Q: What does ML-DFT-r2SCAN give for trigonal Hf2TaZnIr2 in No. 156?
A: The lowest plasma frequency is 3.01 eV.